Ba3C6Mg3Se2 [C2/c, no. 15] was studied in ML-r2SCAN, where its conduction-band effective mass equals 0.8 m0.